Estimated by a model fitted to DFT

At the ML-estimated HSE06 level, a nearest-neighbor pair of interstitial Be and Si replacing a C atom in diamond (C) shows a binding energy evaluated at the conduction band's bottom of 0.08 eV.
According to surrogate HSE06, a nearest-neighbor pair of a Ge_C substitution and a C_Si substitution in 4H-SiC (remark: shallow levels aren't counted) has a distance of the +1/0 level below the conduction band of 2.5 eV.
According to ML-estimated HSE06, a complex of a Zn_Ga substitution and a F atom at an interstitial site in β-Ga2O3 (C2/m) has a stabilization energy of the pair in Zn_Ga(-1) + F_i(-1) → Zn_Ga–F_i(-2) of -0.21 eV.
According to ML-estimated HSE06, a nearest-neighbor pair of a Ni_i interstitial and a Be atom occupying an Al site in α-Al2O3 has a binding energy (positive if they attract) (Be_Al(-1) + Ni_i(0) → Be_Al–Ni_i(-1)) of 0.57 eV.
According to ML-predicted HSE06, a nearest-neighbor pair of a C_i interstitial and Li replacing a Ti atom in anatase TiO2 (I41/amd) (remark: shallow levels aren't counted) has an energy of the +3/+1 transition above the valence band top of 1.11 eV.
According to estimated HSE06, Ga on As's site next to interstitial Na in zinc-blende GaAs (F-43m) has a binding energy evaluated at the valence band's top of 0.08 eV.
At the ML-estimated HSE06 level, the C_P substitutional defect in the first coordination shell of an extra Co atom between lattice sites in zinc-blende InP shows a binding energy associated with C_P(-1) + Co_i(+1) → C_P–Co_i(0) of 0.57 eV.
According to ML-estimated r2SCAN, Ga_Au bound to a nearest-neighbour Au vacancy in Au (fcc) has a migration enthalpy of 0.42 eV.
According to surrogate r2SCAN, interstitial Ta atoms, q = +4 in Cu2O (Pn-3m) (cuprite) has a hopping barrier for long-range diffusion of 0.99 eV.
According to estimated r2SCAN, Sn migration by the interstitial mechanism in Sc2O3 (Ia-3) (bixbyite, charge +2) has a migration barrier of 1.65 eV.
According to estimated HSE06, S on O's site next to Y on Hf's site in monoclinic HfO2 (P21/c) (remark: shallow levels aren't counted) has a depth of the -1/-2 level below the CBM of 0.02 eV.
According to surrogate HSE06, the Br_N-Be_i complex in wurtzite GaN (remark: shallow levels aren't counted) has a transition level for +2/0 relative to the VBM of 3.07 eV.